Q: What does ML-DFT-r2SCAN give for zinc germanate (Zn2GeO4) [P4_322]?
A: The average phonon frequency is 365 cm⁻¹.

Task: estimate the ML-DFT-r2SCAN result for Ge2S3F2 [P-1].
Answer: average phonon frequency 258 cm⁻¹

Q: What does ML-DFT-r2SCAN give for K15Zr2Ta3Ti2O23 [P3]?
A: The average phonon frequency is 285 cm⁻¹.

Task: estimate the ML-r2SCAN+U result for CaMn3(PO4)3 [Cc].
Answer: average phonon frequency 457 cm⁻¹

Q: What does ML-r2SCAN+U give for Ca2MnF6 [P-31m]?
A: The average phonon frequency is 246 cm⁻¹.

Q: What does ML-DFT-r2SCAN give for HgGa4As4Te [C2/c]?
A: The average phonon frequency is 157 cm⁻¹.

Q: What does ML-DFT-r2SCAN give for Ge2TiC3 [P-3m1]?
A: The average phonon frequency is 431 cm⁻¹.

Q: What does ML-DFT-r2SCAN give for Hg2Pa2O7 [P-1]?
A: The average phonon frequency is 285 cm⁻¹.

Q: What does ML-DFT-r2SCAN give for Zn3Ge2Sb [R3m]?
A: The average phonon frequency is 129 cm⁻¹.

Q: What does ML-DFT-r2SCAN give for copper(II) gallate (CuGa2O4) [Imma]?
A: The average phonon frequency is 368 cm⁻¹.

Q: What does ML-DFT-r2SCAN give for Rb2KEuF6 [P21/c]?
A: The average phonon frequency is 172 cm⁻¹.

Q: What does ML-r2SCAN+rVV10 give for In(SeO3)F [Pbca]?
A: The average phonon frequency is 338 cm⁻¹.